These calculated values have been blurred a little, so none is exact

1. diamond cubic Si, substitutional C on the Si site as a nearest neighbour of the Sn_Si substitutional defect: approximate HSE06 E_B (neutral) 0.73 eV
2. monoclinic HfO2, nearest-neighbor pair of a Cu interstitial and Sc in place of one Hf atom: approximate HSE06 transition level for 0/-2 relative to the VBM 5.33 eV
3. α-quartz SiO2, Ga_Si-Sn_Si complex: approximate HSE06 binding energy in the neutral charge state 0.17 eV
4. wurtzite AlN (P63mc), complex of Si in place of one Al atom and the N vacancy: approximate HSE06 binding energy, neutral complex from neutral partners 2.54 eV
5. 4H-SiC, C atom at an interstitial site beside a S atom occupying a C site: approximate HSE06 (remark: S_C–C_i(0) has rearranged away from the named sites) +1/0 level relative to the VBM 1.13 eV
6. beta-Ga2O3, first-neighbour pair formed by one Li atom in an interstitial position and substitutional Li on the Ga site: approximate HSE06 location of ε(0/-1) above the valence band edge 0.41 eV
7. zinc-blende GaAs, first-neighbour pair formed by the Te_As substitutional defect and Sn occupying one Ga site: approximate HSE06 binding energy (Fermi level at the conduction band's bottom) 0.22 eV
8. β-Si3N4, nearest-neighbour pair of a vacancy left by a missing N atom and a single C atom replacing N: approximate HSE06 energy of the -2/-3 transition above the valence band top 5.85 eV
9. C (Fd-3m), As on C's site next to a vacancy of C: approximate HSE06 binding energy associated with As_C(+1) + v_C(0) → As_C–v_C(+1) 5.37 eV
10. germanium, N_Ge substitutional defect in the first coordination shell of P at a site normally held by Ge: approximate HSE06 complex binding energy with E_F at the valence band's top 0.12 eV
11. Al2O3 (C2/m), As atom at an interstitial site, q = -1, θ-phase: approximate HSE06 hopping barrier for long-range diffusion (along [0 1 0]) 0.35 eV
12. wurtzite GaN (P63mc), beryllium on the gallium site paired with the gallium vacancy: approximate HSE06 (remark: Be_Ga–v_Ga(+2) can rearrange into a lower defect; the host may rearrange around Be_Ga–v_Ga(+2); Be_Ga–v_Ga can rearrange into a lower defect) binding energy with the Fermi level at the valence band's top 1.24 eV
13. Hf0.5Zr0.5O2 in hafnia's polar orthorhombic form, with Hf and Zr in alternate (001) planes, Ga_Hf-Mg_Hf pair: approximate HSE06 (remark: the host may rearrange around Ga_Hf–Mg_Hf(+2); the host may rearrange around Ga_Hf–Mg_Hf(+1)) +2/+1 level, VBM-referenced -0.23 eV
14. GaP (F-43m), 0 state of diffusing Ta interstitials, zinc-blende, unpaired electrons: 1: approximate r2SCAN (remark: The search reached its limit of time before it had tried every likely hop, so a lower path is likelier than usual; If the spin changes on the way, to 3 unpaired electrons, the barrier in r2SCAN could be as low as 1.66 eV; If the spin changes on the way, to 3 unpaired electrons, the barrier in HSE06 could be as low as 1.70 eV) energy barrier for diffusion (excluding formation) (in all three dimensions) 1.99 eV
15. bulk 2H-MoS2, F_S substitutional defect in the first coordination shell of substitutional Re on the Mo site: approximate HSE06 (remark: the donor level of Re_Mo is probably too deep) fixed-charge binding energy for F_S(0) + Re_Mo(+1) → F_S–Re_Mo(+1) 0.18 eV
16. BN (F-43m), La on interstitial sites carrying total charge +3, zinc-blende: approximate r2SCAN (remark: In r2SCAN a form with the displaced host atom further from the guest, or the host further rearranged, lies up to 1.0 eV below the lowest compact form) diffusion barrier (in all three dimensions) 4.36 eV
17. hexagonal La2O3 (P-3m1), F on O's site next to Zr on La's site: approximate HSE06 (remark: a level of F_O(0) may be missing; a level of Zr_La(0) may be missing) E_B (neutral) 0.6 eV
18. zinc-blende SiGe, nearest-neighbour configuration of Ga at a site normally held by Si and an interstitial H atom, an ordered alloy: approximate HSE06 binding energy of the complex formed via Ga_Si(-1) + H_i(+1) → Ga_Si–H_i(0) 0.87 eV
19. ZB InP, nearest-neighbor pair of a missing P atom and S in place of one P atom: approximate HSE06 (remark: the host may rearrange around S_P–v_P(0)) binding energy in the neutral charge state 0.99 eV
20. monoclinic ZrO2, complex of the Sr_Zr substitutional defect and a vacancy on the O sublattice at nearest-neighbour separation: approximate HSE06 (remark: at or just beyond a band edge in HSE06) energy of the -2/-3 transition above the valence band top 4.93 eV
21. MgO (Fm-3m), nearest-neighbour pair of the N_O substitutional defect and Ga on the Mg sublattice: approximate HSE06 transition level above valence band (+1/0) 1.59 eV